Predictions of a model fitted to DFT

When As5Ge2Bi in P4/mmm is calculated with ML-r2SCAN+rVV10, the bulk modulus B is 60 GPa.